Estimates for ideal, clean interfaces

Calculations on Sr(111) in contact with NaTaO<sub>3</sub>(001) (orthorhombic perovskite type) with ML-estimated r2SCAN+rVV10 (remark: this method failed a lab check: a work of adhesion's change between two substrates) yield a W<sub>sep</sub> of 1.12 J m⁻².